Crystal & Symmetry & System & Functional & Remark & Result \\
\hline
PaCo$_{2}$ & Fd$\bar{3}$m & - & ML-r²SCAN & - & E$_{form}$ -0.17 eV/atom \\
orthorhombic YAlO$_{3}$(001) covered by hexagonal InN(10$\bar{1}$0) & - & - & ML-r²SCAN+rVV10 & this method failed a lab check & ideal work of separation 1.57 J m⁻² \\
KCaIrH$_{6}$ & F$\bar{4}$3m & - & ML-r²SCAN & - & hole effective mass m$_{p}$* 29.1 mₑ \\
CsFeSe$_{2}$ & C2/c & - & ML-HSE & - & predicted energy band gap 2.15 eV \\
Ni(111) on KBr(110) (rock salt structure) & - & - & ML-r²SCAN+rVV10 with HSE06 band edges & - & Schottky barrier to the conduction band 2.10 eV \\
Si$_{6}$Ge$_{4}$SbPt$_{10}$ & Pmma & (001) face & ML-r²SCAN & - & electron work function 4.69 eV \\
GaMgNiO$_{4}$ & Cmcm & vacant O site (Va$_\text{O}$) & ML-DD-RSH-CAM & further charges may be stable & (+/0) level relative to the valence band maximum 2.09 eV \\
Ca$_{2}$InN & Cmcm & (151) face & ML-r²SCAN & - & DFT-r2SCAN adsorption energy of atomic hydrogen -0.83 eV \\